formula & symmetry & theory & static k value \\
\hline
Ta3Sb2O20 & C2/c & ML-r²SCAN and r²SCAN+rVV10 & 15 \\
CuAgSb2S4 & R-3m & ML-HSE06+D3 & 78 \\
Hf2TeO6 & I4/mmm & ML-r²SCANh & 54 \\
sillenite TiBi12O20 & - & ML-r²SCANh & 46 \\
hexagonal perovskite Nb4Ba5O15 & - & ML-r2SCAN & 62 \\
CsO3 & P21/c & ML-r²SCAN and HSE06 & 5.8 \\
NbYS4 & I41/amd & ML-r2SCAN & 13 \\
C18H6F10 & P-1 & ML-r²SCAN and r²SCAN+rVV10 & 3.6 \\
Mg3CdTe4 & P-43m & ML-r²SCAN and r²SCAN+rVV10 & 8 \\
ZrGe2O6 & C2/c & ML-r2SCAN & 9 \\
ordered Mg0.6Hg0.4Se & C2 & ML-r2SCAN & 11 \\
ZnCl2 & Pa-3 & ML-PBE0 & 12 \\